Estimated by a model fitted to DFT

crystal, functional, remark, result
hexagonal Zr2N2S(0001)/trigonal zirconium disulfide (0001) stack, estimated r2SCAN+rVV10, -, separation work 0.73 J/m2
tetragonal Mo3B2(100)/tetragonal tantalum dioxide (110) stack, estimated r2SCAN+rVV10, -, separation work 2.68 J/m2
tetragonal TiGa3(101)/cubic LaCd(100) stack, estimated r2SCAN+rVV10, -, separation work 2.6 J/m2
cubic palladium diantimonide (100)/tetragonal indium(001) stack, estimated r2SCAN+rVV10, -, separation work 1.14 J/m2
C2 Ni5Ge3(100) on I-42d ZnSiAs2(110), estimated r2SCAN+rVV10, this method failed a lab check: work of separation, separation work 2.1 J/m2
film of osmium(0001) on molybdenum dioxide (−101), estimated r2SCAN+rVV10, "this method has passed no lab check, and failed one on pairs that react", ideal work of separation (W_sep) 1.58 J/m2
cubic calcium oxide (100)/orthorhombic strontium indate (001) stack, estimated r2SCAN+rVV10, -, separation work 1.26 J/m2
monoclinic zirconium tritelluride (10-1)/orthorhombic dicalcium silicate (100) stack, estimated r2SCAN+rVV10, this method failed a lab check: work of separation, separation work 0.51 J/m2
P6/mmm AlB2(10-12) on Pm-3m NiAl(110), estimated r2SCAN+rVV10, -, separation work 2.68 J/m2
orthorhombic Ag2BaSnSe4(001)/rhombohedral KPrO2(10-14) stack, estimated r2SCAN+rVV10, -, separation work 0.67 J/m2
rhombohedral aluminum fluoride (10-14)/orthorhombic thallium fluoride (001) stack, estimated r2SCAN+rVV10, -, separation work 0.38 J/m2
Pnma NdGaO3(100) on P63mc GaN(11-20), estimated r2SCAN+rVV10, -, separation work 1.99 J/m2
hexagonal tantalum diboride (10-11)/hexagonal zirconium(10-11) stack, estimated r2SCAN+rVV10, -, separation work 4.18 J/m2
cubic vanadium(100)/cubic lithium iodide (100) stack, estimated r2SCAN+rVV10, this method failed a lab check: work of separation, separation work 0.65 J/m2
Fm-3m DyH2(110) on Pm-3m CoAl(100), estimated r2SCAN+rVV10, -, separation work 2.97 J/m2
cubic TiRu(111)/tetragonal OsAl2(001) stack, estimated r2SCAN+rVV10, this method failed a lab check: work of separation, separation work 4.15 J/m2
P63/mmc InSe(0001) on Pnma SrGd2O4(100), estimated r2SCAN+rVV10, -, separation work 0.33 J/m2
P4/mbm Hf3Ge2(110) on Cmc21 Ge2ON2(100), estimated r2SCAN+rVV10, this method failed a lab check: work of separation, separation work 3.98 J/m2
Fd-3m LiZn(111) on R-3m PdCoO2(01-12), estimated r2SCAN+rVV10, -, separation work 1.87 J/m2
Pm-3m PrHg(100) on I4/mmm MoSi2(110), estimated r2SCAN+rVV10, -, separation work 2.88 J/m2
C2/c Cu6Sn5(001) on Pnma YCrO3(001), estimated r2SCAN+rVV10, this method failed a lab check: work of separation, separation work 1.13 J/m2
cubic VRh3(100)/hexagonal ZrNi3(0001) stack, estimated r2SCAN+rVV10, -, separation work 4.67 J/m2
tetragonal Ta2Ni(101)/cubic FeCo(110) stack, estimated r2SCAN+rVV10, -, separation work 5.02 J/m2
cubic nickel monoaluminide (110)/tetragonal Ba2Nb5O9(001) stack, estimated r2SCAN+rVV10, -, separation work 1.42 J/m2
tetragonal molybdenum disilicide (110)/hexagonal erbium(0001) stack, estimated r2SCAN+rVV10, -, separation work 3.55 J/m2
tetragonal ditantalum silicide (101)/orthorhombic nickel diantimonide (110) stack, estimated r2SCAN+rVV10, -, separation work 3.15 J/m2
titanium dioxide (112) (I4_1/amd)/tetragonal barium peroxide (001) stack, estimated r2SCAN+rVV10, -, separation work 0.78 J/m2
P42/mnm IrO2(100) on Pnnm RuSb2(110), estimated r2SCAN+rVV10, this method failed a lab check: work of separation, separation work 2.6 J/m2
film of hafnium(0001) on tantalum disilicide (11−21), estimated r2SCAN+rVV10, "this method has passed no lab check, and failed one on pairs that react", ideal work of separation (W_sep) 4.46 J/m2
rhombohedral NaInSe2(01-12)/rhombohedral RbNdO2(10-14) stack, estimated r2SCAN+rVV10, -, separation work 0.54 J/m2
cubic ytterbium(111)/hexagonal Nb3S4(11-20) stack, estimated r2SCAN+rVV10, -, separation work 1.78 J/m2
trigonal SrMg2Sb2(0001)/cubic lead fluoride (110) stack, estimated r2SCAN+rVV10, -, separation work 0.97 J/m2